Estimates for ideal, clean interfaces

crystal; theory; remark; work of interfacial separation [J/m^2]
cubic TaC (100)/tetragonal Rb2CaH4 (001) junction; ML-predicted r2SCAN+rVV10; this method failed a lab check: work of separation; 0.52
tetragonal FePd (101)/trigonal IrGe4 (0001) junction; ML-predicted r2SCAN+rVV10; -; 2.72
rhombohedral Bi (0001)/cubic Cs2TeBr6 (111) junction; ML-predicted r2SCAN+rVV10; this method failed a lab check: work of separation; 0.26
hexagonal Ti2GaC (10-10)/cubic Mo (100) junction; ML-predicted r2SCAN+rVV10; -; 2.85